Estimates, from a fitted model

For each compound: ML-estimated direct gap [eV]; ML-estimated mean atomic volume [Å³]; ML-estimated band gap [eV]; ML-estimated formation enthalpy [eV/atom]; ML-estimated Debye characteristic temperature [kelvin]
silver metagermanate (Ag2GeO3): 1.71, 14.3, 2.0, -1.0, 231
In0.05Sb1.95O3: 3.02, 16.7, 3.2, -1.5, 264
Sn0.84Cr0.16Se: 0.71, 26, 0.53, -0.46, 188
rubidium magnesium phosphide (RbMg4P3): 2.29, 24, 1.9, -0.8, 358
Zn0.9Hg0.1S: 3.10, 20, 2.9, -0.9, 308
Eu2ZnSCl2O6: 2.57, 15.2, 2.8, -2.5, 310
molybdenum rhenium selenide (MoRe0.03Se1.97): 1.41, 20, 1.4, -0.78, 252
In0.2Si3IrAs2.8: 1.38, 18.4, 1.1, -0.37, 373
CsMgAsS4: 3.14, 28, 2.7, -1.0, 196
calcium cadmium zirconium oxide (CaCd3Zr4O12): 4.98, 12.7, 4.5, -3.0, 477
V0.08Ge0.92O2: 4.01, 12.1, 3.7, -2.0, 479
CoB3N4: 3.01, 7.8, 3.0, -0.8, 942
nickel chromium selenide (NiCrSe4): 0.80, 18.6, 0.33, -0.48, 285
potassium lithium aluminum nitride (K2LiAlN2): 3.18, 14.9, 2.6, -0.68, 441
cesium terbium iodide (Cs3TbI6): 4.00, 51, 3.9, -1.7, 98.1
Nd(InO2)3: 3.88, 13.5, 3.2, -2.4, 401
IS: 2.40, 35, 2.3, 0.05, 117
HoB2O4: 6.86, 9.8, 6.8, -3.2, 604
Ti0.85V0.15O2: 2.64, 10.6, 2.2, -3.2, 676
cadmium bismuth telluride (CdBi5Te8): 0.26, 33, 0.30, -0.23, 154
NbH6SeCl5O2: 2.80, 17.0, 2.6, -1.0, 198
lanthanum bismuth sulfide (La0.83Bi1.17S3): 1.48, 25, 1.1, -1.2, 232
titanium lead sulfide (TiPb2S6): 1.40, 23, 1.1, -0.69, 206
Al2P8S17: 3.05, 24, 2.8, -0.45, 223
Zn2NbSbO6: 3.91, 13.1, 3.2, -2.1, 344
calcium lanthanum tin phosphide (Ca3LaSn3P7): 1.32, 24, 1.1, -0.8, 320
strontium holmium silver sulfide (SrHoAgS3): 2.88, 23, 2.7, -1.8, 263
Ca3Ag2Ge2Se8: 2.09, 25, 2.0, -1.1, 221
Ca2PrHf2MoN7: 2.00, 14.2, 1.8, -1.4, 427
strontium cadmium nitride (Sr2CdN2): 1.59, 20, 1.3, -0.55, 311
RbSrHoSiSe5: 2.85, 29, 2.6, -1.6, 190
GeSn3P3: 0.84, 23, 0.9, -0.12, 276